Formula	Space group	Theory	Imaginary part of the relative permittivity at 633 nm
La4RuAu3	Pm	ML-r2SCAN meta-GGA	18.6
tetragonal SnPdBaGe2	I4mm	ML-r2SCAN meta-GGA	15.6
HfTaCr3	Cmcm	ML-r2SCAN meta-GGA	26.7
monoclinic SnGaAs	P21/c	ML-r2SCAN meta-GGA	17.8
rhombohedral TiTa8Zr3Sb4	R-3m	ML-r2SCAN meta-GGA	21.4
tetragonal PdRhMg4	P4/nbm	ML-r2SCAN meta-GGA	9.9
Ac3N2	R-3m	ML-r2SCAN meta-GGA	4.7
PrAsS	Pnma	ML-r2SCAN meta-GGA	10.4
Co6Ir42B	Pmmn	ML-r2SCAN meta-GGA	39.9
tetragonal GaZn6Fe	P4/mmm	ML-r2SCAN meta-GGA	34.1
Ba2Ag2Au	C2/m	ML-r2SCAN meta-GGA	10.7
tetragonal GaNi4Ca2P3	P-4m2	ML-r2SCAN meta-GGA	11.5
hexagonal Ti9Cu2Sc	P6/mmm	ML-r2SCAN meta-GGA	23.2
Y2Cu4AsP3	P-4m2	ML-r2SCAN meta-GGA	18.7
hexagonal AlCu4Mg	P6/mmm	ML-r2SCAN meta-GGA	8.6
Tb5SiZn4	P4/mmm	ML-r2SCAN meta-GGA	22.5
hexagonal Cu3Pd2Ba	P6/mmm	ML-r2SCAN meta-GGA	14.2
orthorhombic Al4SiSn2GeAu4	Fmmm	ML-r2SCAN meta-GGA	20.2
hexagonal GaAg	P-6m2	ML-r2SCAN meta-GGA	23.5
PrCoSbH	P4/nmm	ML-r2SCAN meta-GGA	13.8
tetragonal Rh2Ru6IrGa4Nb5	P4/mmm	ML-r2SCAN meta-GGA	29.6
monoclinic AgFe4O7	C2/m	ML-r2SCAN meta-GGA	2.8
GaCoRu2	I-4m2	ML-r2SCAN meta-GGA	39.7
tetragonal Pt3InSr2Sb4	P-4m2	ML-r2SCAN meta-GGA	14.4
tetragonal AlMn2Ni3	P4/mmm	ML-r2SCAN meta-GGA	14.1
tetragonal AlCu4Sr2Ge3	P-4m2	ML-r2SCAN meta-GGA	11.4
hexagonal Zn3CaAs3	P63mc	ML-r2SCAN meta-GGA	1.8
tetragonal PtPd2Y	P4/mmm	ML-r2SCAN meta-GGA	18.7
Sr2AlMn	Amm2	ML-r2SCAN meta-GGA	10.3
tetragonal Al2Pd2Y	P4/nmm	ML-r2SCAN meta-GGA	9.2
Co2RhAu	P4mm	ML-r2SCAN meta-GGA	25.1
hexagonal CoN6Cd2	P-6m2	ML-r2SCAN meta-GGA	4.5